ScRh6Ga5 (No. 65) | ML-DFT-r2SCAN | elastic constant (C12) 126 GPa
CaBe3SeS3 (No. 164) | ML-DFT-r2SCAN | cohesive energy 4.46 eV/atom
BiFeTaO6 (No. 147) | ML-r2SCAN+U shifted to the HSE06 gap | refractive index at 589 nm (across c) 2.82
Al(001) on MgWO4(010) (wolframite structure) | ML-r2SCAN+rVV10 | spacing 2.03 Å
Ba4Ca11Zn4Mo3O28 (No. 15) | ML-r2SCAN0 | net magnetic moment 0.000 μB per atom
Mn5ScO12 (No. 12) | ML-r2SCAN+U+rVV10 | distance to the next valence band of its spin 0.086 eV
Y15TaSe20 (131) (No. 12) | ML-DFT-r2SCAN | tensile surface stress averaged over directions 1.07 N/m
Mg6GeO8 (Fm-3m), F on O's site | ML-r2SCAN with HSE06 band edges (remark: further charges may be stable) | transition level below conduction band (+1/0) 0.78 eV
NiCu3Au2 (Cmmm) | ML-DFT-r2SCAN | resistivity times mean free path along best axis 9.8 ×10⁻¹⁶ Ω m²
ScZnTl (No. 194) | ML-DFT-r2SCAN | daylight through a 10 nm film 26.5 %
CaGe4O9 (No. 5), Rh on the Ge site, in the growth that favours it most | ML-r2SCAN with HSE06 band edges (remark: further charges may be stable) | formation energy with Fermi level at valence band top (charge 0) 1.51 eV
Ir2Y3Al8 (No. 65) | ML-DFT-r2SCAN | daylight through a 10 nm film 27.0 %